Output of a DFT surrogate for materials that may not exist.

ML-DFT (r2SCAN) gives the (111) facet of NTa2 [Pbcn] an adsorption energy of H by r2SCAN of -1.22 eV.
ML-RPBE gives the (101) facet of As3InLa2 [Pmn21] an adsorption energy of N by RPBE of 0.41 eV.
an ML model of the study of adsorption in HSE06 (starting from r2SCAN's structures) gives the (110) facet of CoSn7 [Im-3m] an adsorption energy of H by HSE06 of -0.06 eV.
ML-RPBE predicts that the (10-1) facet of Co2CuIr4La4V4 [C2/m] has an adsorption energy of CO by RPBE of -2.17 eV.
an ML model of the study of adsorption in HSE06+D4 (starting from r2SCAN's structures) predicts that the (01-12) facet of Al3Ca2Mn [R-3m] has an adsorption energy of CO by HSE06+D4 of -1.60 eV.
ML-RPBE predicts that the (100) facet of Al2As4Ba3 [C2/c] has an adsorption energy of CO by RPBE of -0.16 eV.
ML-RPBE predicts that the (213) facet of As2MgSi [I-42d] has an adsorption energy of H by RPBE of -0.14 eV.
ML-DFT (r2SCAN) gives the (111) facet of Pt13Tl3 [Amm2] an adsorption energy of CO by r2SCAN of -2.21 eV.
ML-RPBE gives the (11-20) facet of Ag2BaHf3 [P6/mmm] an adsorption energy of O by RPBE of -2.97 eV.
an ML model of the study of adsorption in HSE06 (starting from r2SCAN+rVV10's structures) predicts that the (10-1) facet of BaGa2O4 [P21/m] has an adsorption energy of CO by HSE06 of -0.39 eV.
ML-BEEF-vdW, on RPBE's structures gives the (01-18) facet of Co9In4Nd3Si2 [R3m] an adsorption energy of H by BEEF-vdW of -0.74 eV.
an ML model of the study of adsorption in HSE06+D4 (starting from r2SCAN+rVV10's structures) predicts that the (2-1-13) facet of HfK2Te3 [R-3] has an adsorption energy of CO by HSE06+D4 of -0.74 eV.
ML-RPBE predicts that the (10-10) surface of SmCuCd [P-62m] has an adsorption energy of H by RPBE of -0.56 eV.
ML-RPBE gives the (107) facet of C8Sc5TiU5Zr [I4mm] an adsorption energy of H by RPBE of -0.87 eV.
an ML model of the study of adsorption in HSE06+D4 (starting from r2SCAN's structures) predicts that the (111) facet of Ba2CeO6Ru [Fm-3m] has an adsorption energy of H by HSE06+D4 of -1.08 eV.
ML-RPBE gives the (010) facet of IrMoV6 [Amm2] an adsorption energy of OH by RPBE of -1.77 eV.
ML-RPBE gives the (10-11) facet of shandite-type Pd3S2Tl2 an adsorption energy of CO by RPBE of -0.82 eV.
ML-RPBE gives the (001) surface of HfThPtW [P4/mmm] an adsorption energy of H by RPBE of -0.47 eV.
ML-RPBE predicts that the (101) facet of Pd2Si2Th [I4/mmm] has an adsorption energy of O by RPBE of -1.89 eV.
ML-RPBE predicts that the (101) facet of CoIrSi4 [P4/mmm] has an adsorption energy of OH by RPBE of -0.48 eV.
ML-DFT (r2SCAN) gives the (115) facet of Ir7Ni3 [Amm2] an adsorption energy of O by r2SCAN of 0.13 eV.
ML-RPBE gives the (011) facet of As3GeY2 [Pmc21] an adsorption energy of H by RPBE of -0.22 eV.
an ML model of the study of adsorption in HSE06 (starting from r2SCAN's structures) gives the (017) facet of Nb2RuZr [Immm] an adsorption energy of H by HSE06 of -1.12 eV.
ML-DFT (r2SCAN) predicts that the (311) facet of Hf2O6Ti [Pbcn] has an adsorption energy of F by r2SCAN of 0.28 eV.